Learned estimates of DFT results for materials that may not exist

monolayer GeS on Ta(111)
functional: ML-r2SCAN+rVV10
unrelaxed work of separation W_sep: 5.9 J m-2